1L WSi2N4/Fe(110) interface by ML-r²SCAN+rVV10 with HSE06 band edges (remark: this method failed a lab check) => electron barrier 0.93 eV
1L PtSe2/IrTe2 interface by ML-r²SCAN+rVV10 with HSE06 band edges (remark: this method failed a lab check) => electron barrier 0.81 eV
1L α-In2Se3 (tetrahedral In down)/Ni(100) interface by ML-r²SCAN+rVV10 with HSE06 band edges (remark: this method failed a lab check) => electron barrier 0.23 eV
1L WS2/Mo(100) interface by ML-r²SCAN+rVV10 with HSE06 band edges (remark: this method failed a lab check) => electron barrier 0.70 eV
1L HfSe2/Tl(0001) interface by ML-r²SCAN+rVV10 with HSE06 band edges (remark: this method failed a lab check) => electron barrier 0.18 eV
1L PtS2/Ti(11-20) interface by ML-r²SCAN+rVV10 with HSE06 band edges (remark: this method failed a lab check) => electron barrier 2.01 eV
1L MoSe2/MoSi2(110) interface by ML-r²SCAN+rVV10 with HSE06 band edges (remark: this method failed a lab check) => electron barrier 0.55 eV
1L PdS2/Cu(110) interface by ML-r²SCAN+rVV10 with HSE06 band edges (remark: this method failed a lab check) => electron barrier 0.57 eV